Rough figures, taken from calculations and perturbed at random.

Applied to N on the O site complexed with an O-site vacancy (NO–VO) in hexagonal germanium oxide (remark: N_O–v_O(+2) has rearranged away from the named sites; a lower state of N_O–v_O(+2) may be missing; the host may rearrange around N_O(+2)), approximate HSE06 gives the Eb for Fermi level at the host's own trapped hole's level (positive means attraction) as about -1.5 eV.
Note that the approximate r2SCAN Eb for P_Si^{+} + F_i^{+} → (P_Si–F_i)^{2+} (positive means attraction) for P on the Si site complexed with a F interstitial (P_Si–F_i) in zinc-blende Si0.5Ge0.5 (F-43m, chemically ordered alloy) (remark: P_Si–F_i(+2) can rearrange into a lower defect; P_Si(+1) can rearrange into a lower defect; F_i(+1) can rearrange into a lower defect; F_i can rearrange into a lower defect) is about 0.1 eV.
If approximate HSE06 is used for Cd on Ga's site next to Mg on Ga's site in zinc-blende GaP (F-43m), the resulting Eb for p-type limit, EF = Ev (positive means attraction) is 0.5 eV.
According to approximate PBE0, the Eb for C_O^{6+} + Cu_i^{2+} → (C_O–Cu_i)^{8+} (positive means attraction) for C on the O site complexed with a Cu interstitial (C_O–Cu_i) in alpha-aluminium oxide (R-3c) (remark: C_O–Cu_i(+8) may not be converged; C_O(+6) may not be converged; a level of C_O–Cu_i may be missing) equals about -3.26 eV.
Estimated Eb for La_Hf^{-} + W_Hf^{+} → (La_Hf–W_Hf)^{0} (positive means attraction) for La on the Hf site complexed with W on the Hf site (LaHf–WHf) in ordered Hf0.5Zr0.5O2 (Pc, chemically ordered alloy) (approximate HSE06): about 0.45 eV.
Our approximate PBE0 estimate of the Eb for La_Zr^{-} + N_O^{+} → (La_Zr–N_O)^{0} (positive means attraction) for La on the Zr site complexed with N on the O site (LaZr–NO) in zircon-type ZrSiO4 is 0.09 eV.
As for a H interstitial complexed with a H interstitial (H_i–H_i) in w-aluminium nitride, the Eb for EF = Ev + Eg/2 (positive means attraction) with approximate HSE06 comes out at about 0.91 eV.
Approximate r2SCAN | Ge on Si's site next to interstitial Si in diamond cubic Si (Fd-3m) | Eb for Ge_Si^{0} + Si_i^{0} → (Ge_Si–Si_i)^{0} (positive means attraction) | 0.1 eV
The approximate HSE06 result for the Eb for EF = Ev + Eg/2 (positive means attraction) of a Ga-vacancy complex (GaGe–VGe) in germanium-I is 0.1 eV.
Q: What is the approximate PBE0 Eb for Ge_Ga^{+} + V_Ga^{3-} → (Ge_Ga–V_Ga)^{2-} (positive means attraction) for Ge on the Ga site complexed with a Ga-site vacancy (GeGa–VGa) in beta-gallia (C2/m) (remark: v_Ga can rearrange into a lower defect)? A: about 1.76 eV.
With approximate HSE06, the Eb for n-type limit, EF = Ec (positive means attraction) for S on the P site complexed with Se on the P site (SP–SeP) in cubic indium monophosphide (F-43m) is about 0.23 eV.
For Ta on the Zr site complexed with an O-site vacancy (TaZr–VO) in baddeleyite (zirconium oxide), the approximate PBE0 Eb for Ta_Zr^{+} + V_O^{+} → (Ta_Zr–V_O)^{2+} (positive means attraction) is about -0.13 eV.
The Eb for Zn_Si^{-} + C_i^{+} → (Zn_Si–C_i)^{0} (positive means attraction) that approximate HSE06 assigns to Zn on Si's site next to interstitial C in diamond cubic Si (Fd-3m) (remark: Zn_Si–C_i(0) can rearrange into a lower defect; Zn_Si–C_i(0) has rearranged away from the named sites; the host may rearrange around Zn_Si–C_i(0); Zn_Si–C_i can rearrange into a lower defect) is 1.7 eV.
For a system consisting of Al on Hf's site next to La on Hf's site in monoclinic HfO2 (P21/c), the approximate PBE0 Eb for Al_Hf^{-} + La_Hf^{-} → (Al_Hf–La_Hf)^{2-} (positive means attraction) is about 0.22 eV.
Question: For Cl on S's site next to Cl on S's site in 2H-MoS2 (P63/mmc) (remark: Cl_S–Cl_S(+2) has its parts in two layers), what is the Eb for p-type limit, EF = Ev (positive means attraction) in approximate HSE06? Answer: about -0.48 eV.
